Al1 As2 Ga11 Sb10 (space group Cm, monoclinic) | ML-HSE06 | net spin moment 0.000 μB/atom
C3 Na3 Nd1 O9 (space group Ama2, orthorhombic) | ML-r2SCAN | Poisson's coefficient ν 0.296
calcium carbodiimide (space group R3̄m, rhombohedral), substitutional silicon on the nitrogen site, Δμ at the growth limit of lowest defect ΔHf | ML-r2SCAN with HSE06 band edges (remark: further charges may be stable) | formation energy at the VBM for charge state +1 3.47 eV
uranium difluoride dioxide (space group Pnma, orthorhombic) | ML-r2SCAN | Frohlich coupling strength for holes 7.5
copper sesquioxide (space group R3̄c, rhombohedral), calculated at 300 K | ML-r2SCAN | heat-capacity-weighted phonon–phonon linewidth in per cent of frequency 0.84
Cu2 Mg1 Pd4 Si1 (space group C2, monoclinic) | ML-r2SCAN | first-moment Debye temperature 324 K
ZrSn2O6 (space group R-3m) | ML-r2SCAN+rVV10 | minimum lattice contribution to the thermal conductivity 1.56 W/(m·K)
Sn2MoO4(TeO3) (space group P21) | ML-r2SCAN | phonon contribution to the Helmholtz free energy (T = 1000 K) -271 meV/atom